Estimated by a model fitted to DFT

Formula & Functional & Remark & Result \\
\hline
Rh(111)/N-terminated Ti3AlN(111) & ML-predicted r²SCAN+rVV10 & this method has passed no lab check, and failed one on pairs that react & interfacial cleavage energy 4.45 J/m^2 \\
cubic Rh(110) on a hexagonal LaSeF(0001) substrate & ML-predicted r²SCAN+rVV10 & this method failed a lab check: work of separation & work of separation (WoS) 1.17 J/m^2 \\
P63/mmc Nb2GaC(10-10) on Pnnm PtGe2(010) & ML-predicted r²SCAN+rVV10 & - & work of separation (WoS) 1.85 J/m^2 \\
cubic VIr3(111) on a cubic HfIr3(111) substrate & ML-predicted r²SCAN+rVV10 & - & work of separation (WoS) 6.33 J/m^2 \\
Mo(110)/BaO-terminated BaSnO3(001) & ML-predicted r²SCAN+rVV10 & this method failed a lab check: a work of adhesion's change between two substrates & interfacial cleavage energy 1.07 J/m^2 \\
tetragonal Ca4As2O(001) on a tetragonal BaTiO3(100) substrate & ML-predicted r²SCAN+rVV10 & - & work of separation (WoS) 1.37 J/m^2 \\
F-43m ZnTe(100) on Pna21 BiInO3(110) & ML-predicted r²SCAN+rVV10 & - & work of separation (WoS) 0.85 J/m^2 \\
cubic LaSn3(100) on a cubic Nb3Pt(100) substrate & ML-predicted r²SCAN+rVV10 & - & work of separation (WoS) 2.99 J/m^2 \\
hexagonal Tc(10-11) on a cubic Pt(100) substrate & ML-predicted r²SCAN+rVV10 & - & work of separation (WoS) 5.57 J/m^2 \\
Pm-3m YB6(110) on I4/m Nb5Se4(110) & ML-predicted r²SCAN+rVV10 & - & work of separation (WoS) 1.33 J/m^2 \\
Pnma Ru2Si(100) on Ibam Ba2ZnBi2(110) & ML-predicted r²SCAN+rVV10 & this method failed a lab check: work of separation & work of separation (WoS) 1.77 J/m^2 \\
Al3Sc(111)/N-terminated ε-TaN-structured TaN(11−21) & ML-predicted r²SCAN+rVV10 & this method has passed no lab check, and failed one on pairs that react & interfacial cleavage energy 2.6 J/m^2 \\
cubic Ir(111) on an orthorhombic K2PtS2(001) substrate & ML-predicted r²SCAN+rVV10 & this method failed a lab check: work of separation & work of separation (WoS) 0.69 J/m^2 \\
monoclinic Pt3Si(10-1) on a cubic Ta(110) substrate & ML-predicted r²SCAN+rVV10 & - & work of separation (WoS) 4.89 J/m^2 \\
cubic TmAu(100) on a trigonal PdTe2(0001) substrate & ML-predicted r²SCAN+rVV10 & - & work of separation (WoS) 2.51 J/m^2 \\
Pm-3m VTc(110) on I-42d CuPN2(101) & ML-predicted r²SCAN+rVV10 & this method failed a lab check: work of separation & work of separation (WoS) 3.51 J/m^2 \\